Estimates, from a fitted model

For each compound: ML-estimated E_g [eV]; ML-estimated Debye characteristic temperature [kelvins]; ML-estimated low-frequency dielectric constant; ML-estimated bulk modulus [GPa]; ML-estimated total thermal conductivity [W/(m K)]
CaAg2GeS4, 1.92 210 12.0 48.1 0.63
Rb3Y3As4O16, 5.02 350 9.1 56 2.24
Cs0.03In2.1Hg0.8Te4Ag0.07, 0.87 150 15.0 26.9 0.75
SCl0.95O0.05 [P21/c], 3.01 140 4.35 7.1 1.11
Tb3Mg0.5Ge0.01Si0.99S7, 2.69 310 15.0 73 1.05
YbNb0.92Ta0.08O4, 4.76 440 20.3 173 3.24
Rb0.1Cs1.9TeI6, 1.51 100 8.6 12.9 0.451
Ba0.08K0.92SbO3, 3.77 390 9.3 78 3.41